Wherever a method is named below, the value is a machine-learned estimate of what it would give, not a calculation or measurement. Some random noise has been added.

The relaxed interfacial work of separation obtained with surrogate r2SCAN+rVV10 for the Bi(0001)/ZnO(10-10) (wurtzite structure) interface with Ti at 6.0 atoms per nm² (remark: this method failed a lab check: a work of adhesion's change between two substrates) is 1.74 J/m².
Entry for Nb(110) deposited over S at a dose of 3.4e14 cm^-2 on Ta2C(01-11) (anti-CdI2 structure) (remark: this method has passed no lab check, and failed one on pairs that react): surrogate r2SCAN+rVV10 relaxed work of separation (impurity left on the energetically preferred surface) = 2.2 J/m2.
The surrogate r2SCAN functional places the interfacial work of separation for Sn(100) on rock salt-type VN(001) with 8.0 F atoms per square nanometre between them (remark: not checked against measurements) at 0.5 J/m².
The surrogate r2SCAN+rVV10 prediction for the work of separation (relaxed, with the impurity staying on whichever surface gives the lower energy) of MgF2(101) (rutile structure) covered first with an amount of H equivalent to 0.18 ML and then with Rh(111) (remark: this method failed a lab check: a work of adhesion's change between two substrates) is 0.6 J/m².
Next is the RuAl(110)/ruthenium diboride-type RuB2(210) boundary decorated with 0.83 ML of N (remark: not checked against measurements), where surrogate r2SCAN puts the work of adhesion (energy per area to part the interface into relaxed surfaces, leaving the impurity where the energy is lower) at 2.05 J/m2.
Method: surrogate r2SCAN; property: work of separation; structure: HfO2(101) (tetragonal zirconia structure) covered first with 1.1e15 atoms/cm² of O and then with Al(111) (remark: not checked against measurements); value: 1.6 J/m2.
For the Au(111)/O-ended PtCoO2(0001) (delafossite structure) stack with 10.4 atoms of F per square nanometre between the layers (remark: not checked against measurements), the surrogate r2SCAN relaxed film-substrate work of separation is 0.1 J/m2.
The value we adopt for the surrogate r2SCAN+rVV10 work of separation of the Au(111)/VB(101) (CrB structure) interface with Zr impurities at 7.4e14 cm⁻² (remark: this method has passed no lab check, and failed one on pairs that react) is 3.4 J/m².
The value we adopt for the surrogate r2SCAN relaxed adhesion energy (work per area to split the interface, minimized over which surface keeps the impurity) of the Mo(110)/V-ended V3Si(001) (A15 structure) interface with N impurities at 6.9e14 cm⁻² (remark: not checked against measurements) is about 3.54 J/m2.
Estimated relaxed adhesion energy (work per area to split the interface, minimized over which surface keeps the impurity) for a layer of W(110) on a substrate of rock salt-type NbC(110) with 7.1e14 atoms/cm² of O sandwiched between them (remark: this method has passed no lab check, and failed one on pairs that react) (surrogate r2SCAN+rVV10): about 2.66 J/m².
Surrogate r2SCAN predicts the relaxed separation energy per unit area for an overlayer of Ta(110) on Al2O3(100) (β-gallia structure) with Cl impurities at 7.7e14 cm⁻² at the buried interface (remark: not checked against measurements) to be 0.2 J/m2.
At the surrogate r2SCAN level, the relaxed separation energy per unit area for a layer of Pb(111) on a substrate of NbB(010) (CrB structure) with C impurities at 8.8e14 cm⁻² sandwiched between them (remark: not checked against measurements) is 0.33 J/m².
Modelling the Pt(111)/polar orthorhombic hafnia-type ZrO2(210) boundary decorated with an amount of Cl equivalent to 0.25 ML (remark: not checked against measurements) with surrogate r2SCAN, one finds that the separation energy per unit area (after relaxation, impurity kept on the side that minimizes the energy) is 0.3 J/m².
The short answer is that the surrogate r2SCAN interfacial work of separation for rock salt-type TiN(001) covered first with 3.4 Ti atoms per square nanometre and then with Rh(111) (remark: not checked against measurements) is about 2.5 J/m2.
The predicted relaxed film-substrate work of separation for the Ir(001)/VN(110) (rock salt structure) stack with 1.1e15 atoms/cm² of C between the layers (remark: this method has passed no lab check, and failed one on pairs that react), using surrogate r2SCAN+rVV10, is 3.1 J/m2.
